Estimated by a model fitted to DFT

4H-SiC, complex of potassium in an interstitial position and fluorine replacing carbon; ML-HSE06; binding energy (positive if they attract) (F_C(+3) + K_i(+1) → F_C–K_i(+4)): -1.08 eV